Properties predicted by machine learning for materials that may not exist (not first-principles results)

1. Mg3Ta2Se2S3 in Imm2, (001) surface: ML-r2SCAN meta-GGA ionization energy 4.0 eV
2. NiPd3O4 in Pmna: ML-HSE06, on the structure from r2SCAN+U+rVV10 electronic permittivity 7.6
3. Al5Ca2Si in #63: ML-r2SCAN meta-GGA formation energy -0.3 eV/atom
4. melt-quenched amorphous Al0.4La0.31Sc0.29O1.5: ML-HSE06 hybrid DFT (remark: a learned potential made the glass) estimated gap with tail states 5.2 eV
5. Cs2LaNpTe4 in P2/m: ML-r2SCAN+rVV10 formation energy -1.6 eV/atom
6. In0.9375Ga0.0625As0.5P0.5/In0.625Al0.25Ga0.125As (substrate: GaAs(001)): ML-HSE06 + SOC (remark: this method failed a lab check) electron barrier from the first layer into the second 0.2 eV
7. melt-quenched amorphous La0.59Si0.41OxNy (N/(N+O) = 0.09): ML-r2SCAN meta-GGA (remark: a learned potential made the glass) formation energy -3.3 eV/atom
8. AgAlB12Sc4 in #187: ML-HSE06 hybrid DFT estimated band gap 0.0 eV
9. AlLa3O6 in #36, Mg_Al center: ML-HSE06 hybrid DFT (remark: further charges may be stable) transition level above valence band (+1/0) 0.3 eV
10. Sc2Cd5Cu5Sb3Se15 in P-1: ML-r2SCAN meta-GGA electronic permittivity by r2SCAN 11
11. (0001)-oriented Sc8V3 surface in #191: ML-DFT (PBEsol) surface energy 1.5 J/m2
12. (1 1 2)-oriented Al7P8Sc surface in #115: an ML model of the study of adsorption in HSE06 (starting from r2SCAN's structures) adsorption energy of CH3 by HSE06 0.7 eV